Surrogate-model predictions

| Crystal | Method | Remark | Work of separation [J/m²] |
|---|---|---|---|
| Fm-3m LaMg3(111) on Fm-3m Ir(110) | estimated r2SCAN+rVV10 | - | 4.45 |
| rhombohedral molybdenum disulfide (0001) covered by cubic hafnium nitride (100) | estimated r2SCAN+rVV10 | this method failed a lab check: work of separation | 1.24 |
| Fm-3m HfO2(111) on R3m MoS2(0001) | estimated r2SCAN+rVV10 | - | 0.38 |
| orthorhombic scandium(III) telluride (001) covered by tetragonal barium titanate (110) | estimated r2SCAN+rVV10 | - | 1.26 |
| tetragonal ruthenium dioxide (100) covered by tetragonal molybdenum disilicide (110) | estimated r2SCAN+rVV10 | - | 2.88 |
| cubic sodium chloride (100) covered by tetragonal Cr5B3(001) | estimated r2SCAN+rVV10 | this method failed a lab check: work of separation | 0.64 |
| tetragonal tin(IV) fluoride (001) covered by tetragonal CoPt(001) | estimated r2SCAN+rVV10 | this method failed a lab check: work of separation | 1.03 |
| I4/mmm WSi2(001) on I-42d MgGeAs2(110) | estimated r2SCAN+rVV10 | this method failed a lab check: work of separation | 1.52 |
| orthorhombic nickel monoboride (111) covered by cubic HoRh(100) | estimated r2SCAN+rVV10 | - | 3.94 |
| Pna21 MgGeN2(100) on I4/mcm BaTe2(112) | estimated r2SCAN+rVV10 | - | 1.06 |
| rhombohedral rhodium trifluoride (10-14) covered by orthorhombic gallium(111) | estimated r2SCAN+rVV10 | this method failed a lab check: work of separation | 2.86 |
| cubic nickel(111) covered by hexagonal carbon(0001) | estimated r2SCAN+rVV10 | - | 0.67 |
| trigonal SrZn2As2(10-11) covered by tetragonal copper indium sulfide (101) | estimated r2SCAN+rVV10 | - | 0.6 |
| cubic manganese sulfide (100) covered by cubic cadmium oxide (100) | estimated r2SCAN+rVV10 | - | 0.88 |
| Pm-3m ScPt(110) on P63/mmc Er(0001) | estimated r2SCAN+rVV10 | - | 2.81 |
| tetragonal indium(101) covered by tetragonal trinickel phosphide (101) | estimated r2SCAN+rVV10 | - | 2.31 |